| crystal | symmetry | system | method | remark | result |
|---|---|---|---|---|---|
| Ag2HfSe2S | Cmc21 | (110) surface | ML-r2SCAN+rVV10 | - | ionization energy 5.83 eV |
| Si-B-Hf-O-N glass (cation ratio Si:B:Hf = 66:22:12, N/(N+O) = 0.17) | - | - | ML-r2SCAN+rVV10 | a learned potential made the glass | Young's modulus 79 GPa |
| Ti5Si3/O-terminated diamond (001) interface | - | - | ML-r2SCAN meta-GGA | - | interface energy -4.62 J/m² |
| TbPb2IO6 | P21/c | - | ML-r2SCAN meta-GGA | - | hole mass 2.19 m_e |
| amorphous Ag49Al34Lu17 oxide | - | - | ML-r2SCAN with HSE06's shift | a learned potential made the glass; this method failed a lab check | estimated Tauc gap 2.93 eV |
| ZrRhIn2 | Cmcm | - | ML-r2SCAN meta-GGA | - | plasma frequency 3.49 eV |
| AlGaN (Al fraction 0.8125)–In0.375Al0.5625Ga0.0625N heterointerface, (10−10) orientation, at the in-plane lattice constant of GaN | - | - | ML-HSE06 + SOC | this method failed a lab check | hole barrier from the first layer into the second -0.48 eV |
| Ti4C3 | Cmmm | - | ML-r2SCAN meta-GGA | - | energy of formation -0.88 eV/atom |
| K2Mn(OH)6 | Pm | - | ML-r2SCAN meta-GGA | without LO-TO splitting | top optical phonon 3775 cm-1 |
| RaSrNI | R-3m | - | ML-HSE06 hybrid DFT | - | estimated band gap 2.17 eV |
| SiBPOx glass (Si:B:P = 51:45:4) | - | - | ML-r2SCAN+rVV10 | a learned potential made the glass | Young's modulus 41.7 GPa |
| amorphous B73W21Ta6 oxide | - | - | ML-r2SCAN+rVV10 | a learned potential made the glass | formation energy -2.43 eV/atom |
| WMoS4 | Cmm2 | N on S's site | ML-r2SCAN+rVV10 with HSE06 band edges | further charges may be stable | transition level above valence band (+1/0) 0.01 eV |
| MgAl2C2 | P-3m1 | - | ML-r2SCAN+rVV10 | - | mean lattice thermal conductivity with one isotope of each element at 300 K by the Boltzmann equation in r2SCAN 20.9 W/(m K) |
| ScPd3/Si (001) interface, with Te segregated at the interface | - | - | ML-r2SCAN meta-GGA | - | interface energy 0.26 J/m² |
| Ca3Cu4Sb4 | P-3m1 | - | ML-r2SCAN meta-GGA | - | plasma frequency 3.07 eV |
| Os (0001) deposited on ZrSi (210) | - | - | ML-r2SCAN+rVV10 | this method failed a lab check | work of separation 4.22 J/m² |
| Y3TlSe6 | P-1 | - | ML-r2SCAN meta-GGA | without LO-TO splitting | top optical phonon 219 cm-1 |
| Gd16Mg8Zn3Pd6 | R3c | - | ML-r2SCAN meta-GGA | - | estimated band gap 0.00 eV |
| SrCuIn5 | P1 | - | ML-r2SCAN meta-GGA | - | estimated band gap 0.00 eV |
| GdMg6Be13Mo8 | I4/mmm | - | ML-r2SCAN meta-GGA | - | bulk modulus 103 GPa |
| SnP | I4mm | - | ML-r2SCAN meta-GGA | - | phonon-limited resistivity at 300 K 7.8 μΩ cm |
| TaCo2Ga/AlN (0001) interface | - | - | ML-r2SCAN with HSE06 band edges | this method failed a lab check | electron barrier 2.32 eV |
| Pnnm RuSb2 (110) on a P21/c XeF3 (11-1) substrate | - | - | ML-r2SCAN+rVV10 with HSE06 band edges | - | valence offset (film less substrate) 2.05 eV |
| R-3m Ti8C5(01-12) on P63/mmc MoTe2(0001) | - | - | ML-r2SCAN+rVV10 with HSE06 band edges | this method failed a lab check | electron barrier 0.27 eV |
| In–As–Se glass (19 at.% In, 33 at.% As and 48 at.% Se) | - | - | ML-r2SCAN+rVV10 | a learned potential made the glass | formation energy -0.25 eV/atom |
| AuCu/BP (001) interface | - | - | ML-r2SCAN with HSE06 band edges | this method failed a lab check | electron barrier 1.16 eV |
| Al–P–C glass (20 at.% Al, 13 at.% P and 67 at.% C) | - | - | ML-r2SCAN meta-GGA | a learned potential made the glass; the modulus is about 15% above a fully relaxed glass's | Young's modulus 148 GPa |
| Rh6NiAl4IrO18 | I4/mmm | - | ML-HSE06 hybrid DFT | - | estimated band gap 1.28 eV |
| bilayer C2SeS | - | - | ML-r2SCAN+rVV10 | this method failed a lab check | work of separation 0.222 J/m² |
| Ti5NbNi4 | Pmma | - | ML-r2SCAN meta-GGA | - | estimated band gap 0.00 eV |
| (10-13)-oriented nickel antimonide surface | P63/mmc | - | ML-r2SCAN meta-GGA | - | work function 4.62 eV |